Approximate values from a learned model for real and hypothetical materials (not calculations):

crystal; space group; method; work function [eV]
Cu3 S4(100) slab; No. 227; ML-r²SCAN+rVV10; 5.64
C2 Hf3 Mo1(310) slab; No. 12; ML-r2SCAN meta-GGA; 3.88
Fe2 Mn1 Pd1(001) slab; No. 51; ML-r2SCAN meta-GGA; 4.46
Ag4 Al7 Y3(20-1) slab; No. 12; ML-r2SCAN meta-GGA; 4.00
Hf6 Mn1 Zr2(10-10) slab; No. 189; ML-r2SCAN meta-GGA; 3.67
B1 Nb1 Re1(150) slab; No. 63; ML-r²SCAN+rVV10; 4.68
Ga1 Sn1 Sr2(100) slab; No. 11; ML-r2SCAN meta-GGA; 2.66
Cs3 O8 Rb2(10-1) slab; No. 12; ML-r²SCAN+rVV10; 3.28
B8 Ga8 Mg21 Ti3(103) slab; No. 139; ML-r²SCAN+rVV10; 3.67
B4 Pt4 Sr1(110) slab; No. 86; ML-r2SCAN meta-GGA; 2.65
Co5 Si3(0001) slab; No. 166; ML-r2SCAN meta-GGA; 4.53
In1 Ir1 La4(001) slab; No. 15; ML-r2SCAN meta-GGA; 2.84